# ML estimates for materials that may not exist

Ce2WN4 (I4/mmm) | ML-r2SCAN | resistivity at 300 K 59 μΩ cm
MgAl2O4 (111) (Fd-3m) on a Bi2Se3 (0001) (R-3m) substrate | ML-r²SCAN+rVV10 (remark: this method failed a lab check) | work of separation 0.96 J/m²
Os (0001) coating on ZrO2 (101) (tetragonal zirconia type) | ML-r²SCAN+rVV10 with HSE06 band edges | electron barrier 2.18 eV
Zr3Cu4Bi2Sb2 (I-42m), (001) surface, from the bulk band edges | ML-HSE06 | ionization potential 4.28 eV
ZrAgGa(010) surface (Pnma) | ML-RPBE | adsorption energy of N by RPBE -1.66 eV
S42Sb21Se37 glass | ML-r²SCAN+rVV10 (remark: a learned potential made the glass) | density 3.95 g/cm³
argyrodite Ag8GeS6, Al_Ge center | ML-r²SCAN with HSE06 band edges (remark: further charges may be stable) | transition level above valence band (0/-1) 0.05 eV
Ti4ZnCuPd (R-3m) | ML-r2SCAN | bulk modulus 136 GPa
CsKAgPO4(210) surface (Pnma) | ML-r2SCAN | ionization potential 4.55 eV
Mg3GePo4 (Pm-3m) | ML-r2SCAN | energy of formation -0.41 eV per atom
Cu (001) coating on SiO2 (0001) (quartz type) | ML-r²SCAN+rVV10 with HSE06 band edges | electron barrier 2.31 eV
Ba3GaCo5P4Ru2 (F222) | ML-r2SCAN | shear modulus 48.0 GPa